A fitted model's guesses for known or invented materials (not simulated directly).

When monoclinic AlMo₃N₅ (space group #12) is calculated with ML-HSE06, the estimated band gap is 0.00 eV. We ran ML-r2SCAN on CrAuAl2 (space group P4/mmm) (remark: without LO-TO splitting) and found that its highest Γ-point phonon frequency is 317 cm^-1. When a-Ge₀.₂₇As₀.₁₂Se₀.₆₁ is calculated with ML-r²SCAN+D3 (remark: a learned potential made the glass), the formation energy is -0.13 eV per atom. We ran ML-r2SCAN on tetragonal ordered SiS₀.₅Te₁.₅ (space group #118) and found that its estimated band gap is 0.72 eV. We ran ML-r²SCAN+rVV10 with HSE06 band edges on In(001)/monolayer SnS₂ (remark: this method failed a lab check) and found that its electron Schottky barrier is 0.20 eV. When orthorhombic Nb₄MoRu₃ (space group #47) is calculated with ML-r2SCAN, the modulus of elasticity in shear is 86 GPa. When K2NaCrO4 (space group I-4) is calculated with ML-r²SCAN+U, the bulk modulus is 42.0 GPa. When orthorhombic Ag₃Sn(001) with a hexagonal AlN(101̄0) overlayer, lattice match 3 is calculated with ML-r²SCAN+rVV10 (remark: this method failed a lab check), the ideal work of separation is 1.44 J m-2.